## Mg6OS5 (C2/m)
ML-hybrid DFT (HSE06) results
estimated VBM–CBM gap: 4.13 eV

## TaHf8Te7Se32 (C2/m)
ML-DFT (r2SCAN) results
shear modulus G: 12.3 GPa